Estimated by a model fitted to DFT

1. calcium(001) coating on palladium silicide (0001): estimated r²SCAN+rVV10 (remark: this method has passed no lab check, and failed one on pairs that react) ideal work of separation 2.45 J/m^2
2. P-31c Ti3O(0001) on Fd-3m LuIr2(111): estimated r²SCAN+rVV10 ideal work of separation 6.2 J/m^2
3. cerium(001) coating on pentatitanium trisilicide (10−10): estimated r²SCAN+rVV10 (remark: this method has passed no lab check, and failed one on pairs that react) ideal work of separation 2.7 J/m^2
4. Pm-3n Mo3Si(100) on I4/mcm Mo5Ge3(100): estimated r²SCAN+rVV10 ideal work of separation 3.5 J/m^2
5. palladium(111) coating on diamond-type carbon(110): estimated r²SCAN+rVV10 (remark: this method failed its lab check) ideal work of separation 4.06 J/m^2
6. Pnma platinum silicide (011)/Cmcm BaPdS2(010): estimated r²SCAN+rVV10 (remark: this method failed a lab check: work of separation) ideal work of separation 1.59 J/m^2
7. Fm-3m ThGe(100)/Im-3m chromium(110): estimated r²SCAN+rVV10 ideal work of separation 2.75 J/m^2
8. P63/mcm Zr5Si3(0001)/P6/mmm LaCu2(10-11): estimated r²SCAN+rVV10 ideal work of separation 2.58 J/m^2
9. P4/mmm Sr2Nb5O9(001) on I4/mmm K2MgH4(001): estimated r²SCAN+rVV10 (remark: this method failed a lab check: work of separation) ideal work of separation 1.64 J/m^2
10. Pm-3m TbMg(110)/Pnnm platinum digermanide (101): estimated r²SCAN+rVV10 ideal work of separation 2.66 J/m^2
11. nickel(111) coating on Ca-terminated calcium zirconate (010): estimated r²SCAN+rVV10 (remark: this method failed a lab check: a work of adhesion's change between two substrates) ideal work of separation 1.42 J/m^2
12. Pm-3m SrMg(110)/Pm-3m YZn(100): estimated r²SCAN+rVV10 ideal work of separation 1.88 J/m^2
13. F-43m TiNiSn(110) on Fm-3m RbI(110): estimated r²SCAN+rVV10 ideal work of separation 0.58 J/m^2
14. RuAl(110) on O-ended PtCoO2(01−11) (delafossite structure): estimated r²SCAN+rVV10 (remark: this method has passed no lab check, and failed one on pairs that react) ideal work of separation 2.93 J/m^2
15. Pm-3m HoTl(111)/6H silicon carbide (0001)A: estimated r²SCAN+rVV10 (remark: this method failed a lab check: work of separation) ideal work of separation 3.54 J/m^2
16. Pm-3m Ti3AlN(110)/I41md tantalum arsenide (101): estimated r²SCAN+rVV10 ideal work of separation 3.84 J/m^2